Machine-learning estimates, not calculations

Crystal; Method; Remark; Work of separation [J/m²]
P63/mmc Cr2AlC(0001) on P63/mcm Ta5N6(0001); estimated r²SCAN+rVV10; -; 2.78
6H SiC(0001)B/monoclinic MnPS₃(001) stack; estimated r²SCAN+rVV10; -; 0.76
rhombohedral NiS(101̄1)/hexagonal NbN(101̄0) stack; estimated r²SCAN+rVV10; -; 0.96
Fd-3m Bi2Ru2O7(100) on I4/mmm In(110); estimated r²SCAN+rVV10; -; 1.83
cubic ScPt₃(100)/orthorhombic PtF₄(010) stack; estimated r²SCAN+rVV10; this method failed a lab check: work of separation; 4.29
Fm-3m Al(100) on I4/mmm Ba2HfS4(001); estimated r²SCAN+rVV10; this method failed a lab check: work of separation; 0.66
cubic AuZn(100)/cubic CuCl(110) stack; estimated r²SCAN+rVV10; this method failed a lab check: work of separation; 1.28
cubic CoSi(100)/cubic RbMnF₃(100) stack; estimated r²SCAN+rVV10; this method failed a lab check: work of separation; 1.17